formula	space group	method	predicted E<sub>gap</sub> [eV]
Zr12Al2Pd5Pt5	Immm	ML-DFT (r2SCAN)	0.0
Ba<sub>5</sub>Np<sub>2</sub>Ti<sub>2</sub>GeO<sub>15</sub>	Cmm2	ML-DFT (r2SCAN)	0.9
Ti4Pd3Mg	P4/mmm	ML-DFT (r2SCAN)	0.0
Rb<sub>2</sub>Nb<sub>3</sub>O<sub>5</sub>Br<sub>7</sub>	C2/c	ML-DFT (r2SCAN)	2.2
NaTaVN<sub>3</sub>	C2/c	ML-DFT (r2SCAN)	0.0
LaHfTaRu<sub>2</sub>	I4/mmm	ML-DFT (r2SCAN)	0.0
GeSiSb<sub>2</sub>As<sub>2</sub>	Pnma	ML-DFT (r2SCAN)	0.9
Ni<sub>3</sub>SnZn<sub>4</sub>	P4/mmm	ML-DFT (r2SCAN)	0.0
Y6NpO12	R-3	ML-r²SCAN+rVV10	2.2
Li<sub>2</sub>CrW<sub>2</sub>O<sub>8</sub>	P-1	ML-r²SCAN+U	1.2
Cd<sub>2</sub>U<sub>2</sub>Te<sub>5</sub>	P-3m1	ML-r²SCAN+rVV10	0.0
AgNbS<sub>2</sub>	P6<sub>3</sub>/mmc	ML-DFT (r2SCAN)	0.0